Estimated by a model fitted to DFT

{"formula": "4H-SiC", "case": "pair made of a vanadium-on-C substitution and Cl in an interstitial position", "xc": "ML-hybrid DFT (HSE06)", "remark": "shallow levels aren't counted", "double donor level (+/2+) above E_v [eV]": 1.32}
{"formula": "polar orthorhombic HfO2", "sg": "Pca21", "case": "Te substituting for O with Si at a site normally held by Hf as its nearest neighbour", "xc": "surrogate HSE06", "binding energy (positive if they attract) (Fermi level at the conduction band's bottom) [eV]": 0.62}